Estimates from a network trained on simulations for possibly hypothetical materials:

We ran ML-r2SCAN meta-GGA on Ga4H12C8SN2O2 (P2/c) and found that its isotopically pure average lattice thermal conductivity at 300 K (r2SCAN, BTE) is 2.07 W/mK.
When VO4 (P2_1/c) (at T = 300 K) is calculated with ML-r2SCAN+rVV10, the monoisotopic lattice thermal conductivity is 3.21 W/mK.
When ScNbSi2O8 (I-4m2) (at T = 300 K) is calculated with ML-r2SCAN meta-GGA, the monoisotopic lattice thermal conductivity is 16.0 W/mK.
When YMnGaO5 (Pbam) (at T = 300 K) is calculated with ML-r2SCAN+U, the monoisotopic lattice thermal conductivity is 11.4 W/mK.
We ran ML-r2SCAN meta-GGA on Ba5Nb4O15 (P-3m1) and found that its isotopically pure average lattice thermal conductivity at 300 K (r2SCAN, BTE) is 2.61 W/mK.
When K2Rb3NaCdTeP2 (P1) (at T = 300 K) is calculated with ML-r2SCAN meta-GGA, the monoisotopic lattice thermal conductivity is 0.47 W/mK.
When CdGa4As4S (R3m) is calculated with ML-r2SCAN meta-GGA, the isotopically pure average lattice thermal conductivity at 300 K (r2SCAN, BTE) is 16.6 W/mK.
When HfTi3Ga2Sb2O16 (P2/c) (temperature: 300) is calculated with ML-r2SCAN meta-GGA, the isotopically pure average lattice thermal conductivity at 300 K (r2SCAN, BTE) is 6.2 W/mK.
When InBS3 (P6_1) (at T = 300 K) is calculated with ML-r2SCAN meta-GGA, the monoisotopic lattice thermal conductivity is 2.85 W/mK.
When Er2O2(HfN2) (P-3m1) (at 300 K) is calculated with ML-r2SCAN meta-GGA, the monoisotopic lattice thermal conductivity is 12.1 W/mK.
We ran ML-r2SCAN meta-GGA on AgAu3Ga2Al2Te8 (P-4) and found that its isotopically pure average lattice thermal conductivity at 300 K (r2SCAN, BTE) is 0.35 W/mK.
We ran ML-r2SCAN+U on Mg2NbAlO6 (R3m) (at T = 300 K) and found that its monoisotopic lattice thermal conductivity is 10.6 W/mK.
We ran ML-r2SCAN+rVV10 on ZrSnO3 (R-3) and found that its isotopically pure average lattice thermal conductivity at 300 K (r2SCAN, BTE) is 10.2 W/mK.
When Sr18Bi6B2P3N5 (Immm) (at T = 300 K) is calculated with ML-r2SCAN+rVV10, the monoisotopic lattice thermal conductivity is 1.04 W/mK.
We ran ML-r2SCAN meta-GGA on PbThV2O8 (I-4m2) (temperature: 300) and found that its isotopically pure average lattice thermal conductivity at 300 K (r2SCAN, BTE) is 2.66 W/mK.
We ran ML-r2SCAN+U on HgSiO3 (Cmcm) (at T = 300 K) and found that its monoisotopic lattice thermal conductivity is 4.4 W/mK.
When Cd2Zn2TeSe3 (C2) is calculated with ML-r2SCAN meta-GGA, the isotopically pure average lattice thermal conductivity at 300 K (r2SCAN, BTE) is 5.2 W/mK.
When Cd8Te7S (F-43m) is calculated with ML-r2SCAN+rVV10, the isotopically pure average lattice thermal conductivity at 300 K (r2SCAN, BTE) is 3.3 W/mK.
We ran ML-r2SCAN meta-GGA on Ag2CdGeS4 (I-4) and found that its isotopically pure average lattice thermal conductivity at 300 K (r2SCAN, BTE) is 0.50 W/mK.
When Cs4NiH12Pt (P1) (at 300 K) is calculated with ML-r2SCAN meta-GGA, the monoisotopic lattice thermal conductivity is 0.63 W/mK.
We ran ML-r2SCAN+rVV10 on InAl4As5 (I-4m2) (temperature: 300) and found that its isotopically pure average lattice thermal conductivity at 300 K (r2SCAN, BTE) is 27.2 W/mK.
We ran ML-r2SCAN meta-GGA on Ba3As2O6 (P-1) (at T = 300 K) and found that its monoisotopic lattice thermal conductivity is 0.82 W/mK.
When Fe2TeO4 (Pnma) (at 300 K) is calculated with ML-r2SCAN+U, the monoisotopic lattice thermal conductivity is 2.95 W/mK.
When HgCdTe2 (I-42d) (temperature: 300) is calculated with ML-r2SCAN meta-GGA, the isotopically pure average lattice thermal conductivity at 300 K (r2SCAN, BTE) is 0.78 W/mK.